Learned estimates of DFT results for materials that may not exist:

compound; symmetry; functional; modulus of rigidity (G) [GPa]
Ag6In5Ce6Ba3; No. 146; ML-LDA; 16.8
CdLa2O4; No. 62; ML-r²SCAN+rVV10; 30.8
TiInO3; No. 36; ML-r²SCAN+U+rVV10; 50
SrKAs3O9; No. 2; ML-r²SCAN; 21.8
Ru8MgGe7; No. 166; ML-r²SCAN; 85
Co7Mn23O40; P-1; ML-r²SCAN+U; 62
PaCuBaS4; No. 17; ML-r²SCAN+rVV10; 26.0
Ga2Pd8Hf; No. 12; ML-LDA; 51
SrAlZn; P21/c; ML-r²SCAN; 23.3
K8Mg35Sn14Ge2Au5; No. 164; ML-r²SCAN; 19.9
Bi3SrSc2Cs3; No. 38; ML-r²SCAN+rVV10; 8.3
In2Cu2GeS6; No. 9; ML-r²SCAN+rVV10; 25.0